β-AlGa0.75In0.25O3/β-Ga0.5Al1.5O3 interface, coherently strained to (−201)-oriented β-In0.25Ga1.75O3 / an ML model of a dielectric-dependent hybrid + spin-orbit coupling (remark: this method failed a lab check) / hole barrier from the first layer into the second: 0.26 eV
Tm2Nb4In3N3 [C2/c], Nb migration by the vacancy mechanism, path: the easiest / ML-r2SCAN on a learned potential's paths / migration barrier: 3.56 eV
Au(111) (Fm-3m)/KBrO3(11-20) (R3m) junction / ML-r2SCAN+rVV10 (remark: this method failed a lab check) / work of separation: 0.40 J/m²
YNi2Zn [Pmma] / ML-r2SCAN / shear modulus: 48.4 GPa